Approximate values from a learned model for known or invented materials (not first-principles results):

[ML-r2SCAN] Nb6TiFe (P4/mmm): interband ε2 (5 eV) = 14.5
[ML-r2SCAN] Ca12LaCu9Ag2Pd3 (P2/m): interband ε2 (5 eV) = 3.59
[ML-r2SCAN] Hf4TaPt18Au (R3m): interband ε2 (5 eV) = 10.2
[ML-r2SCAN] Ti2Pd6SiGe (R-3m): interband ε2 (5 eV) = 7.80
[ML-r2SCAN] Pd2Ni2Tc intermetallic (P4/mbm): interband ε2 (5 eV) = 6.02
[ML-r2SCAN] BaZn2GeSi (I4mm): interband ε2 (5 eV) = 7.11
[ML-r2SCAN] Zr6Ni18Mo2N5O3 (R3m): interband ε2 (5 eV) = 8.15
[ML-r2SCAN] Zr2Zn3Sr2 (C2/m): interband ε2 (5 eV) = 4.79
[ML-r2SCAN] ThMgCu intermetallic (Pm-3n): interband ε2 (5 eV) = 6.03
[ML-r2SCAN] MgTa5Ir6 intermetallic (Immm): interband ε2 (5 eV) = 13.8
[ML-r2SCAN] LaZn3Ag2IrPt5 (P4/nmm): interband ε2 (5 eV) = 6.49
[ML-r2SCAN] cesium yttrium scandium telluride CsYSc2Te4 (R-3m): interband ε2 (5 eV) = 7.85
[ML-r2SCAN] lanthanum yttrium cerium nitride LaY2CeN4 (P6_3mc): interband ε2 (5 eV) = 6.91
[ML-r2SCAN] CaRuPd2Al4 intermetallic (R-3m): interband ε2 (5 eV) = 5.72
[ML-r2SCAN] barium gold germanide BaAu7Ge2 (Cmmm): interband ε2 (5 eV) = 5.52
[ML-r2SCAN] LaPd4PSn2 (R-3m): interband ε2 (5 eV) = 7.83
[ML-r2SCAN] Ca4MgRu intermetallic (F-43m): interband ε2 (5 eV) = 2.40
[ML-r2SCAN] ZrMgPtNb2 intermetallic (Imm2): interband ε2 (5 eV) = 10.6
[ML-r2SCAN] cobalt beryllium silicide CoBeSi (P4/nmm): interband ε2 (5 eV) = 11.3
[ML-r2SCAN] nickel iridium calcium antimonide Ni2Ir2CaSb (P4mm): interband ε2 (5 eV) = 6.84
[ML-r2SCAN] VBaIr4Ru2 intermetallic (P4/mmm): interband ε2 (5 eV) = 7.51
[ML-r2SCAN] ZnFe6Ga intermetallic (I4/mmm): interband ε2 (5 eV) = 6.41
[ML-r2SCAN] GeTi5Ru4 (P4/mmm): interband ε2 (5 eV) = 13.4
[ML-r2SCAN] Mg7Ti4Ir9Rh6 intermetallic (P4mm): interband ε2 (5 eV) = 9.5
[ML-r2SCAN] YPd5Rh2 (Immm): interband ε2 (5 eV) = 6.70
[ML-r2SCAN] yttrium nickel boride Y3NiB (Pnma): interband ε2 (5 eV) = 5.69
[ML-r2SCAN] Ba2MgIn3 (C2): interband ε2 (5 eV) = 3.71
[ML-r2SCAN] TaCo4B2 (Cmmm): interband ε2 (5 eV) = 8.22
[ML-r2SCAN] YbGa12 intermetallic (I4/mmm): interband ε2 (5 eV) = 2.87
[ML-r2SCAN] Be4Cd3CuNi3 intermetallic (R3m): interband ε2 (5 eV) = 6.04
[ML-r2SCAN] Hf3Sc2Mn2AlPt4Au12 (P4/mmm): interband ε2 (5 eV) = 8.43
[ML-r2SCAN] thulium tantalum carbide TmTa3C4 (Cmmm): interband ε2 (5 eV) = 10.6